# ML estimates

Calculations on Sr2CaNb2As6Ru4(10-10) (space group P-62m, No. 189) with ML-DFT (r2SCAN) yield a work function of 3.74 eV.